monoclinic Cr2 F6 Tl1 [Pc] by ML-r2SCAN+U shifted to the HSE06 gap → efficiency of an ideal solar cell 0.5 μm thick by direct absorption 3 %
rhombohedral At1 O6 Rb1 Sr2 [R-3] by ML-r2SCAN shifted to the HSE06 gap → efficiency of an ideal solar cell 0.5 μm thick by direct absorption 1 %
orthorhombic iodine trichloride (ICl3) [Cmc2_1] by ML-r2SCAN+rVV10 shifted to the HSE06 gap → efficiency of an ideal solar cell 0.5 μm thick by direct absorption 5 %
Li4CaZnI8 [P-1] by ML-r2SCAN shifted to the HSE06 gap + spin-orbit coupling → efficiency of an ideal solar cell 0.5 μm thick by direct absorption 0 %